Estimated by a model fitted to DFT

Compound; Functional; Remark; Result
cubic HoTl(111)/trigonal TiSe₂(0001) stack; surrogate r2SCAN+rVV10; -; work of interfacial separation 1.69 J m⁻²
tetragonal BaNb₄O₆(001)/rock-salt PaAs(100) stack; surrogate r2SCAN+rVV10; -; work of interfacial separation 2.18 J m⁻²
β′-TaRu(111)/orthorhombic BaH₂(100) stack; surrogate r2SCAN+rVV10; this method failed a lab check: work of separation; work of interfacial separation 2.54 J m⁻²
hexagonal Y₅Ge₃(10-10)/fcc Pt(111) stack; surrogate r2SCAN+rVV10; -; work of interfacial separation 4.4 J m⁻²
Pm-3m ScPt3(111) on P6222 NbGe2(10-10); surrogate r2SCAN+rVV10; -; work of interfacial separation 3.2 J m⁻²
orthorhombic RuSb₂(110)/hexagonal CrSi₂(10-10) stack; surrogate r2SCAN+rVV10; -; work of interfacial separation 2.54 J m⁻²
rhombohedral CaCN₂(11-20)/zircon-type TbAsO₄(100) stack; surrogate r2SCAN+rVV10; -; work of interfacial separation 0.91 J m⁻²
CsCl-type NdZn(100)/cubic Si(100) stack; surrogate r2SCAN+rVV10; this method failed a lab check: work of separation; work of interfacial separation 2.59 J m⁻²
Td-WTe₂(001)/cubic RbBr(110) stack; surrogate r2SCAN+rVV10; this method failed a lab check: work of separation; work of interfacial separation 0.21 J m⁻²
Cr(110)–SrO(110) interface; surrogate r2SCAN+rVV10; this method failed a lab check: a work of adhesion's change between two substrates; work of separation (WoS) 1.8 J m⁻²
I4/mmm Ca4As2O(101) on F-43m GaN(110); surrogate r2SCAN+rVV10; -; work of interfacial separation 1.39 J m⁻²
cubic TaN(100)/orthorhombic ThSe₂(100) stack; surrogate r2SCAN+rVV10; this method failed a lab check: work of separation; work of interfacial separation 1.31 J m⁻²
orthorhombic Ru₄Si₃(001)/cubic VH₂(111) stack; surrogate r2SCAN+rVV10; -; work of interfacial separation 2.85 J m⁻²
tetragonal Mo₃B₂(110)/orthorhombic NiGe(101) stack; surrogate r2SCAN+rVV10; -; work of interfacial separation 4.04 J m⁻²
hexagonal LaCu₂(10-11)/orthorhombic GeS(100) stack; surrogate r2SCAN+rVV10; this method failed a lab check: work of separation; work of interfacial separation 1.38 J m⁻²
tetragonal TiAl₃(001)/tetragonal Ta₂B(001) stack; surrogate r2SCAN+rVV10; -; work of interfacial separation 4.68 J m⁻²
tetragonal ZrSiS(001)/tetragonal Co₂B(110) stack; surrogate r2SCAN+rVV10; -; work of interfacial separation 2.33 J m⁻²
Ca(001)–Ta₂O₅(110) interface; surrogate r2SCAN+rVV10; this method failed a lab check: a work of adhesion's change between two substrates; work of separation (WoS) 1.84 J m⁻²
tetragonal NbTe₄(100)/cubic NaBr(100) stack; surrogate r2SCAN+rVV10; this method failed a lab check: work of separation; work of interfacial separation 0.19 J m⁻²
hexagonal TaB₂(10-11)/cubic ErNiSb(110) stack; surrogate r2SCAN+rVV10; this method failed a lab check: work of separation; work of interfacial separation 2.42 J m⁻²
α-Al(111)/orthorhombic BaZnOS(010) stack; surrogate r2SCAN+rVV10; this method failed a lab check: work of separation; work of interfacial separation 0.55 J m⁻²
bcc Nb(110)/α-Al(110) stack; surrogate r2SCAN+rVV10; -; work of interfacial separation 3.66 J m⁻²
cubic YbHg(111)/hexagonal AlN(10-10) stack; surrogate r2SCAN+rVV10; this method failed a lab check: work of separation; work of interfacial separation 1.88 J m⁻²
antifluorite Na₂O(111)/rhombohedral RbSmS₂(11-20) stack; surrogate r2SCAN+rVV10; -; work of interfacial separation 0.55 J m⁻²
cubic SnTe(110)/rhombohedral LaAlO₃(11-20) stack; surrogate r2SCAN+rVV10; -; work of interfacial separation 0.63 J m⁻²
P63/mmc Pt2Si3(0001) on Pm-3m CsPbF3(100); surrogate r2SCAN+rVV10; this method failed a lab check: work of separation; work of interfacial separation 0.74 J m⁻²
C15 PrMg₂(100)/cubic Sc₃InN(100) stack; surrogate r2SCAN+rVV10; -; work of interfacial separation 2.2 J m⁻²
Pm-3n V3Sb(100) on P63/mmc NiSb(0001); surrogate r2SCAN+rVV10; -; work of interfacial separation 3.9 J m⁻²
cubic Pd₃Sn(100)/SnSe(010) [Cmcm] stack; surrogate r2SCAN+rVV10; this method failed a lab check: work of separation; work of interfacial separation 1.82 J m⁻²
oP₁₀-CrB₄(001)/hexagonal Ta₃AlC₂(0001) stack; surrogate r2SCAN+rVV10; -; work of interfacial separation 5.47 J m⁻²
cubic V₃Sn(111)/tetragonal Sn(110) stack; surrogate r2SCAN+rVV10; -; work of interfacial separation 2.78 J m⁻²
P63/mmc Ti2GaN(0001) on C2/m Ga2O3(100); surrogate r2SCAN+rVV10; this method failed a lab check: work of separation; work of interfacial separation 2.61 J m⁻²